# Approximate values from a learned model for materials that may not exist (not simulated directly)

Calculations on MgSi$_7$(10$\bar{1}$3) surface [P6$_3$/mmc, No. 194] with ML-r2SCAN yield a work function of 4.4 eV. Calculations on InNb$_2$O$_6$(10$\bar{1}$) surface [C2/m, No. 12] with ML-r2SCAN yield a work function of 4.8 eV.